* trigonal Hf3SeZn3 (space group P-31m, #162): ML-r2SCAN average linear thermal expansivity at T = 300 K 11.2 10⁻⁶/K
* cubic Be7Te8Zn (space group F-43m, #216): ML-r2SCAN+rVV10 average linear thermal expansivity at T = 300 K 8.1 10⁻⁶/K
* Ba2PbO4 (space group Pbam): ML-r2SCAN, quasi-harmonic to first order r²SCAN orientation-averaged coefficient of linear thermal expansion at 300 K 12.4 10⁻⁶/K
* Zr2InB2 (space group P-6m2): ML-r2SCAN, quasi-harmonic to first order r²SCAN orientation-averaged coefficient of linear thermal expansion at 300 K 7.6 10⁻⁶/K
* tetragonal Ga2P4SiZn (space group I-42m, #121): ML-r2SCAN+rVV10, quasi-harmonic to first order r²SCAN orientation-averaged coefficient of linear thermal expansion at 300 K 5.0 10⁻⁶/K
* Mg3Ga12HgW2O28 (space group R-3): ML-r2SCAN, quasi-harmonic to first order r²SCAN orientation-averaged coefficient of linear thermal expansion at 300 K 8.5 10⁻⁶/K
* tetragonal B2Co2Sr (space group I4/mmm, #139): ML-r2SCAN, quasi-harmonic to first order r²SCAN orientation-averaged coefficient of linear thermal expansion at 300 K 8.6 10⁻⁶/K
* FeIr3 (space group Pm-3m): ML-r2SCAN, quasi-harmonic to first order r²SCAN orientation-averaged coefficient of linear thermal expansion at 300 K 8.3 10⁻⁶/K
* trigonal MoO4Zn (space group P3121, #152): ML-r2SCAN, quasi-harmonic to first order r²SCAN orientation-averaged coefficient of linear thermal expansion at 300 K 15.7 10⁻⁶/K
* trigonal AgC7La4Pd4V8 (space group P-31m, #162): ML-r2SCAN, quasi-harmonic to first order r²SCAN orientation-averaged coefficient of linear thermal expansion at 300 K 8.3 10⁻⁶/K
* Pd2SnGe (space group P21/c): ML-r2SCAN, quasi-harmonic to first order r²SCAN orientation-averaged coefficient of linear thermal expansion at 300 K 13.2 10⁻⁶/K
* Hf2B2Te (space group R-3m): ML-r2SCAN, quasi-harmonic to first order r²SCAN orientation-averaged coefficient of linear thermal expansion at 300 K 7.6 10⁻⁶/K
* orthorhombic Cd6Cs27Ta7Te39 (space group Pnma, #62): ML-r2SCAN+rVV10, quasi-harmonic to first order r²SCAN orientation-averaged coefficient of linear thermal expansion at 300 K 23.6 10⁻⁶/K
* cubic BeCr2O4 (space group Fd-3m, #227): ML-r2SCAN, quasi-harmonic to first order r²SCAN orientation-averaged coefficient of linear thermal expansion at 300 K 5.0 10⁻⁶/K
* cubic Co4Sc8Te3Ti (space group Im-3, #204): ML-r2SCAN average linear thermal expansivity at T = 300 K 12.1 10⁻⁶/K
* monoclinic Fr2GeHgS4 (space group C2/c, #15): ML-r2SCAN average linear thermal expansivity at T = 300 K 25.4 10⁻⁶/K
* tetragonal Nb4Si3Zr (space group I4/mcm, #140): ML-r2SCAN, quasi-harmonic to first order r²SCAN orientation-averaged coefficient of linear thermal expansion at 300 K 6.5 10⁻⁶/K
* trigonal Ge2N3Zr (space group P-3m1, #164): ML-r2SCAN, quasi-harmonic to first order r²SCAN orientation-averaged coefficient of linear thermal expansion at 300 K 9.5 10⁻⁶/K
* hexagonal GdO19P7 (space group P-6c2, #188): ML-r2SCAN average linear thermal expansivity at T = 300 K 4.6 10⁻⁶/K
* tetragonal CdMg4S5 (space group I4/m, #87): ML-r2SCAN, quasi-harmonic to first order r²SCAN orientation-averaged coefficient of linear thermal expansion at 300 K 15.9 10⁻⁶/K
* rhombohedral HLu3O4Se (space group R-3m, #166): ML-r2SCAN, quasi-harmonic to first order r²SCAN orientation-averaged coefficient of linear thermal expansion at 300 K 9.7 10⁻⁶/K
* cubic Bi3Cu4Na9Se13Sr2 (space group P213, #198): ML-r2SCAN, quasi-harmonic to first order r²SCAN orientation-averaged coefficient of linear thermal expansion at 300 K 24.8 10⁻⁶/K
* cubic CoMn7 (space group Im-3m, #229): ML-r2SCAN, quasi-harmonic to first order r²SCAN orientation-averaged coefficient of linear thermal expansion at 300 K 15.1 10⁻⁶/K
* orthorhombic Fe2Mo (space group Immm, #71): ML-r2SCAN, quasi-harmonic to first order r²SCAN orientation-averaged coefficient of linear thermal expansion at 300 K 8.4 10⁻⁶/K